Formula  Space group  Functional  Interband ε2 (1.25 eV)
HfPtSb  F-43m  ML-r2SCAN  6